{"formula": "Pd(111) contact to 1L-h-BN", "xc": "ML-r2SCAN+rVV10", "work per unit area to rigidly separate the interface [J/m2]": 0.54}
{"formula": "Ca₂Rb₂CsBr₇", "sg": "I4/mmm, #139", "xc": "ML-r2SCAN+rVV10", "formation energy from the elements [eV/atom]": -2.19}